Surrogate-model predictions for real and hypothetical materials.

crystal	symmetry	system	method	remark	result
amorphous As$_{0.37}$S$_{0.37}$Ge$_{0.22}$Se$_{0.04}$	-	-	an ML model of a learned potential	-	mass per unit volume 3.6 g cm⁻³
InAlP2	I-42d	P on Al's site	ML-r²SCAN with HSE06 band edges	further charges may be stable	charge-state transition level (+/0) referenced to the VBM 1.4 eV
amorphous B32N41C27 at 3.137 g/cm³	-	-	ML-r2SCAN	a learned potential made the glass	static dielectric constant ε$_0$ 9
YSCl	P63/mmc	-	ML-r2SCAN	-	m$_e$* 0.9 mₑ
amorphous tantalum indium oxynitride (In/(Ta+In) = 0.22, N/(N+O) = 0.35)	-	-	ML-r²SCAN with HSE06's shift	a learned potential made the glass; this method failed a lab check	estimated Tauc gap 3.3 eV
potassium pyrosulfate	C2/c	-	ML-HSE06	-	ion-clamped dielectric constant 2.2
hafnium diarsenide	P4/nmm	-	ML-rev-vdW-DF2	-	formation energy per atom -0.8 eV/atom
amorphous Si$_{0.37}$B$_{0.24}$Ca$_{0.2}$Al$_{0.19}$O$_{1.58}$	-	-	ML-r²SCAN with HSE06's shift	a learned potential made the glass; this method failed a lab check	estimated Tauc gap 6.8 eV
Ca6ZnTc4Sb8As3	#164	-	ML-r2SCAN	-	G 36 GPa
Ca$_2$PtAg	P2$_1$/m	-	ML-r2SCAN	-	ω$_p$ 4.1 eV
Y6IrZn5	Cmmm	-	ML-r2SCAN	-	compression modulus 74 GPa
Sr$_3$Ti$_2$O$_7$	Ccce	interstitial O (O$_\text{i}$) diffusion, path: the easiest	ML-r²SCAN on a learned potential's paths	-	E$_{mig}$ 0.9 eV
AgZnScTe$_3$	Cm	V$_\text{Sc}$ center	ML-HSE06	further charges may be stable	charge-state transition level (+/0) referenced to the VBM 0.0 eV
monolayer GaTe on NiSi2(110)	-	-	ML-r²SCAN+rVV10 with HSE06 band edges	this method failed a lab check	n-SBH 0.9 eV
β-(Al$_{0.625}$Ga$_{0.375}$)$_2$O$_3$/β-Ga$_2$O$_3$ heterojunction grown on β-Ga$_2$O$_3$(001)	-	-	an ML model of a dielectric-dependent hybrid + SOC	this method failed a lab check	valence band offset (β-Al$_{1.25}$Ga$_{0.75}$O$_3$ relative to β-Ga$_2$O$_3$) -0.2 eV
LaBiZr$_2$O$_7$	Cc	temperature: 300	ML-r2SCAN	-	mean κ$_{lat}$ at 300 K with no phonon–isotope scattering (r2SCAN phonon BTE) 1.1 W m-1 K-1
Sc$_3$(TeO$_6$)(BO$_3$)	P6$_3$	(11-20) slab, from the bulk band edges	ML-HSE06	-	ionization energy 7.7 eV
Ru (0001)/1L-GaS junction	-	-	ML-r²SCAN+rVV10	-	work per unit area to rigidly separate the interface 1.2 J m-2
CrPuF$_6$	P-1	(010) slab	ML-r²SCAN+U	-	surface energy per unit area 0.6 J m-2
GaAsSb (Sb content 81.25%)/GaAlP (Ga content 31.25%) heterojunction grown on In$_{0.375}$Al$_{0.625}$As(001)	-	-	ML-HSE06 + SOC	this method failed a lab check	valence band offset (GaAs$_{0.1875}$Sb$_{0.8125}$ relative to Ga$_{0.3125}$Al$_{0.6875}$P) 1.3 eV
ZnFe$_2$Te$_4$	P6$_3$	-	ML-r2SCAN	without LO-TO splitting	highest optical phonon frequency at Γ 235 cm⁻¹
Sr2ZnSb2	Cmc21	-	ML-r²SCAN+rVV10	-	estimated bandgap 0.5 eV
amorphous Se$_{0.68}$S$_{0.14}$Sb$_{0.11}$Ge$_{0.07}$	-	-	an ML model of a learned potential	-	mass per unit volume 4.1 g cm⁻³
AgHg$_2$GaS$_4$	I-42m	Hf$_\text{Ag}$ center	ML-HSE06	further charges may be stable	charge-state transition level (+/0) referenced to the VBM 1.2 eV